Rough figures, taken from calculations and perturbed at random

monoclinic zirconia, chlorine at the oxygen position neighboring strontium at the zirconium position / approximate HSE06 (remark: Cl_O–Sr_Zr(+1) has rearranged away from the named sites; the host may rearrange around Cl_O–Sr_Zr(+1)) / charge-state transition level (3+/+) referenced to the VBM 0.72 eV
zinc-blende SiGe (space group F-43m), phosphorus at the silicon position neighboring a germanium vacancy defect, alloy with ordered site occupancy / approximate HSE06 (remark: P_Si–v_Ge(-1) can rearrange into a lower defect; P_Si–v_Ge(-2) can rearrange into a lower defect) / charge-state transition level (-/2-) referenced to the VBM 0.65 eV
beta-gallium oxide, calcium at the gallium position neighboring nitrogen at the oxygen position / approximate HSE06 / Eb for EF at the CBM (> 0 is attractive) -1.09 eV
zinc-blende ZnSe, diffusion of zinc-site calcium via zinc vacancies, charge state -2 / approximate r2SCAN (remark: The r2SCAN search in 128 sites also met a path whose top is at only about 1.3 eV) / migration energy (Em) for three-dimensional transport 1.49 eV
alpha-alumina, carbon at the aluminum position neighboring titanium at the aluminum position / approximate HSE06 (remark: C_Al–Ti_Al(-3) has rearranged away from the named sites; the host may rearrange around C_Al(-3)) / Eb for (C_Al–Ti_Al)³⁻ from C_Al³⁻ + Ti_Al⁰ (> 0 is attractive) 1.09 eV
Cu2O (space group Pn-3m), Cl on O's site next to a vacancy of O / approximate HSE06 (remark: the host may rearrange around Cl_O(-1)) / Eb for (Cl_O–Vac_O)⁻ from Cl_O⁻ + Vac_O⁰ (> 0 is attractive) 0.7 eV
3C-gallium phosphide, silicon at the gallium position neighboring silicon at the gallium position / approximate HSE06 / Eb for neutral defects (> 0 is attractive) 0.35 eV
o-hafnium oxide (space group Pca21), scandium at the hafnium position neighboring titanium at the hafnium position / approximate HSE06 (remark: the host may rearrange around Sc_Hf–Ti_Hf(+1); the host may rearrange around Sc_Hf(+1)) / Eb for (Sc_Hf–Ti_Hf)⁺ from Sc_Hf⁺ + Ti_Hf⁰ (> 0 is attractive) 0.36 eV